Estimates for ideal, clean interfaces

[estimated r²SCAN+rVV10] P6/mmm NdGa2(0001)/P42/mnm TaO2(110) junction: work of separation = 2.54 J/m²
[estimated r²SCAN+rVV10] Cmcm AgCuS(010)/F-43m Li2AgSb(110) junction: work of separation = 1.08 J/m²
[estimated r²SCAN+rVV10] Fm-3m InTe(110)/P63/mmc Mo2GaC(0001) junction: work of separation = 2.83 J/m²
[estimated r²SCAN+rVV10] Pnnm Pd2B(101)/Pm-3m ZrIr3(110) junction: work of separation = 4.53 J/m²